Estimates from a network trained on simulations for possibly hypothetical materials (not simulated directly).

We ran ML-r2SCAN+rVV10 on Ru(0001) on PbO(001) (remark: this method failed a lab check) and found that its interfacial work of separation is 1.10 J/m^2.
We ran ML-r2SCAN+rVV10 on Ba(110) on WSi2(101) (remark: this method failed a lab check) and found that its interfacial work of separation is 2.16 J/m^2.
We ran ML-r2SCAN+rVV10 on RuAl(110) on LiYF4(112) (remark: this method failed a lab check) and found that its interfacial work of separation is 0.52 J/m^2.
When Na(110) on SrF2(110) is calculated with ML-r2SCAN+rVV10 (remark: this method failed a lab check), the interfacial work of separation is 0.40 J/m^2.